Machine-learning estimates, not calculations

crystal	symmetry	system	functional	remark	result
beta-Si<sub>3</sub>N<sub>4</sub>	P6<sub>3</sub>/m	P–Fe defect pair (P<sub>Si</sub>–Fe<sub>i</sub>)	estimated HSE06 hybrid DFT	-	E<sub>bind</sub> (E<sub>F</sub> at the CBM, energy released on pairing) 0.99 eV
cubic GaAs	-	Nb–Zr defect pair (NbGa–ZrGa)	ML-estimated HSE06 hybrid DFT	-	E<sub>bind</sub> (Nb<sub>Ga</sub> (q = 0) + Zr<sub>Ga</sub> (q = +1) ⇌ (Nb<sub>Ga</sub>–Zr<sub>Ga</sub>) (q = +1), energy released on pairing) 0.17 eV
monoclinic HfO2	P21/c	Ti on Hf's site next to interstitial Be	estimated HSE06 hybrid DFT	shallow levels aren't counted	acceptor ionization energy (0/-1) 4.82 eV
diamond cubic Si	Fd-3m	Cr–Mn defect pair (Cr<sub>i</sub>–Mn<sub>i</sub>)	ML-HSE06 hybrid DFT	-	E<sub>bind</sub> (neutral pair from neutral constituents, energy released on pairing) 0.93 eV
cubic Y2O3	Ia-3	Ni on Y's site next to Se on O's site	estimated HSE06 hybrid DFT	shallow levels aren't counted	E(+1/0) - E<sub>VBM</sub> 1.91 eV
TaN	P-6m2	Bi migration by the vacancy mechanism, WC-type, on Ta's site, paired with a vacancy of Ta	ML-estimated r2SCAN meta-GGA	-	migration barrier 4 eV
wurtzite GaN	P63mc	O on N's site next to interstitial O	ML-HSE06 hybrid DFT	-	E<sub>bind</sub> (E<sub>F</sub> at the VBM, energy released on pairing) 0.01 eV
2H-WSe<sub>2</sub>	-	Li–Sn defect pair (LiW–SnW)	estimated HSE06 hybrid DFT	shallow levels aren't counted	E(-1/-2) - E<sub>VBM</sub> 0.87 eV
NiSi	Pnma	Pt migration by the vacancy mechanism, orthorhombic, on Si's site, paired with a vacancy of Si	estimated r2SCAN meta-GGA	-	migration barrier 1.99 eV
corundum Al<sub>2</sub>O<sub>3</sub>	-	vacancy-assisted diffusion of substitutional Cd on Al sites, q=-3	surrogate HSE06 hybrid DFT	-	migration barrier 2.43 eV
sphalerite ZnSe	-	In–vacancy defect pair (InZn–VZn)	surrogate HSE06 hybrid DFT	shallow levels aren't counted	acceptor ionization energy (0/-1) 0.39 eV
4H-SiC	P6<sub>3</sub>mc	Ag–As defect pair (AgC–AsSi)	estimated HSE06 hybrid DFT	shallow levels aren't counted	E(+2/+1) - E<sub>VBM</sub> 0.33 eV
alpha-quartz SiO2	P3221	Li on Si's site next to interstitial Fe	ML-estimated HSE06 hybrid DFT	-	E<sub>bind</sub> (neutral pair from neutral constituents, energy released on pairing) 6.19 eV
HfZrO4	Pc	Ge on Zr's site next to interstitial Na, an ordered alloy	ML-predicted HSE06 hybrid DFT	-	E<sub>bind</sub> (Ge<sub>Zr</sub> (q = 0) + Na<sub>i</sub> (q = +1) ⇌ (Ge<sub>Zr</sub>–Na<sub>i</sub>) (q = +1), energy released on pairing) 0.49 eV
beta-Ga<sub>2</sub>O<sub>3</sub>	-	Be–Ta defect pair (BeGa–TaGa)	surrogate HSE06 hybrid DFT	-	E<sub>bind</sub> (Be<sub>Ga</sub> (q = -1) + Ta<sub>Ga</sub> (q = +2) ⇌ (Be<sub>Ga</sub>–Ta<sub>Ga</sub>) (q = +1), energy released on pairing) 1.08 eV
Ge	Fd-3m	P migration by the interstitial mechanism, diamond-cubic, charge -1	ML-r2SCAN meta-GGA	-	migration barrier 0.6 eV
C	Fd-3m	C–Na defect pair (C<sub>i</sub>–Na<sub>i</sub>)	ML-estimated HSE06 hybrid DFT	shallow levels aren't counted	E(+1/0) - E<sub>VBM</sub> 2.4 eV
C-type Sc2O3	-	pair made of fluorine substituting for oxygen and sodium substituting for scandium	ML-HSE06 hybrid DFT	-	E<sub>bind</sub> (neutral pair from neutral constituents, energy released on pairing) 4.96 eV
ZrO2	P21/c	B migration by the vacancy mechanism, monoclinic, on Zr's site, paired with a vacancy of Zr, charge -5	surrogate r2SCAN meta-GGA	-	migration barrier 2.49 eV
zinc-blende CdTe	F-43m	F–P defect pair (FTe–PTe)	ML-estimated HSE06 hybrid DFT	-	E<sub>bind</sub> (neutral pair from neutral constituents, energy released on pairing) 1.95 eV
rutile TiO2	P42/mnm	Nb on Ti's site next to interstitial Cu	ML-predicted HSE06 hybrid DFT	-	E<sub>bind</sub> (Nb<sub>Ti</sub> (q = 0) + Cu<sub>i</sub> (q = +1) ⇌ (Nb<sub>Ti</sub>–Cu<sub>i</sub>) (q = +1), energy released on pairing) 0.1 eV
ordered zinc-blende SiGe	-	Al interstitial migration, q=-1	ML-predicted r2SCAN meta-GGA	-	migration barrier 1.08 eV
InGaZnO<sub>4</sub>	P2/m	Na–Ta defect pair (NaGa–TaIn), modeled as an ordered alloy	surrogate HSE06 hybrid DFT	-	E<sub>bind</sub> (E<sub>F</sub> at the VBM, energy released on pairing) 0.18 eV
cubic GaSb	-	Be–In defect pair (BeGa–InGa)	ML-estimated HSE06 hybrid DFT	-	E<sub>bind</sub> (E<sub>F</sub> at the VBM, energy released on pairing) 0.02 eV
Si2N2O	Cmc21	As on O's site next to N on O's site	ML-estimated HSE06 hybrid DFT	-	E<sub>bind</sub> (E<sub>F</sub> at midgap, energy released on pairing) -0.35 eV
CaF<sub>2</sub>	Fm-3m	vacancy–C defect pair (Vac<sub>F</sub>–C<sub>i</sub>)	ML-predicted HSE06 hybrid DFT	-	E<sub>bind</sub> (Vac<sub>F</sub> (q = +1) + C<sub>i</sub> (q = +1) ⇌ (Vac<sub>F</sub>–C<sub>i</sub>) (q = +2), energy released on pairing) 0.09 eV
zinc-blende BAs	-	La–Si defect pair (LaB–SiB)	ML-HSE06 hybrid DFT	-	E<sub>bind</sub> (La<sub>B</sub> (q = 0) + Si<sub>B</sub> (q = +1) ⇌ (La<sub>B</sub>–Si<sub>B</sub>) (q = +1), energy released on pairing) -0.04 eV
cubic In<sub>2</sub>O<sub>3</sub>	-	Fe–vacancy defect pair (FeIn–VO)	ML-HSE06 hybrid DFT	shallow levels aren't counted	E(+2/+1) - E<sub>VBM</sub> 1.33 eV
cubic BN	-	C–Sr defect pair (CN–SrB)	surrogate HSE06 hybrid DFT	shallow levels aren't counted	E(+3/+2) - E<sub>VBM</sub> 0.09 eV
wurtzite AlN	P6<sub>3</sub>mc	Zn–Co defect pair (Zn<sub>Al</sub>–Co<sub>i</sub>)	surrogate HSE06 hybrid DFT	-	E<sub>bind</sub> (neutral pair from neutral constituents, energy released on pairing) 4.59 eV
zircon (ZrSiO<sub>4</sub>)	-	Ge–P defect pair (GeZr–PSi)	surrogate HSE06 hybrid DFT	-	E<sub>bind</sub> (Ge<sub>Zr</sub> (q = +1) + P<sub>Si</sub> (q = +1) ⇌ (Ge<sub>Zr</sub>–P<sub>Si</sub>) (q = +2), energy released on pairing) -0.17 eV